Estimated by a model fitted to DFT

Crystal, Method, Remark, Result
BaMg₂As₂(0001) (P3̄m1) on a Sb₂Te₃(0001) (R3̄m) substrate, surrogate r2SCAN+rVV10, -, work of interfacial separation 0.55 J m-2
TaRu(110) (P4/mmm) on a Cr₃C(010) (Pnma) substrate, surrogate r2SCAN+rVV10, -, work of interfacial separation 5.74 J m-2
Ac(111) (Fm3̄m) on a VN(100) (Fm3̄m) substrate, surrogate r2SCAN+rVV10, -, work of interfacial separation 1.87 J m-2
interface between Ni(111) and Na₂O(111) (antifluorite structure), surrogate r2SCAN+rVV10, this method failed a lab check: a work of adhesion's change between two substrates, work of separation (WoS) 0.64 J m-2
LaRu₂(111) (Fd3̄m) on a TaB₂(0001) (P6/mmm) substrate, surrogate r2SCAN+rVV10, -, work of interfacial separation 4.29 J m-2
Pm-3n W(100) on I4/mmm ZrH2(101), surrogate r2SCAN+rVV10, -, work of interfacial separation 3.57 J m-2
Cu₂SnTe₃(010) (Imm2) on an Ag₂F(011̄1) (P3̄m1) substrate, surrogate r2SCAN+rVV10, -, work of interfacial separation 0.77 J m-2
CaS(100) (Fm3̄m) on a K₂PtS₂(001) (Immm) substrate, surrogate r2SCAN+rVV10, -, work of interfacial separation 0.28 J m-2
I-4 Ti3Ge(110) on I4/mcm Ta2B(211), surrogate r2SCAN+rVV10, -, work of interfacial separation 4.1 J m-2
Pt(100) (Fm3̄m) on a Mo₃Ga(110) (Pm3̄n) substrate, surrogate r2SCAN+rVV10, -, work of interfacial separation 5.66 J m-2
MnAs(101̄1) (P6₃/mmc) on a BaPdS₂(110) (Cmcm) substrate, surrogate r2SCAN+rVV10, this method failed a lab check: work of separation, work of interfacial separation 1.04 J m-2
Ru(101̄0) (P6₃/mmc) on a FeS₂(100) (Pa3̄) substrate, surrogate r2SCAN+rVV10, this method failed a lab check: work of separation, work of interfacial separation 2.7 J m-2
Y₂C(0001) (R3̄m) on a SrCaGe(001) (Pnma) substrate, surrogate r2SCAN+rVV10, this method failed a lab check: work of separation, work of interfacial separation 1.19 J m-2
P63/mmc Zr2InN(10-10) on P63/mmc Co(10-10), surrogate r2SCAN+rVV10, -, work of interfacial separation 2.27 J m-2
Pm-3m TbMg(100) on I4/m Nb5Se4(110), surrogate r2SCAN+rVV10, -, work of interfacial separation 2.14 J m-2
Fdd2 Ba3P4(010) on I-42d CuPN2(110), surrogate r2SCAN+rVV10, -, work of interfacial separation 1.27 J m-2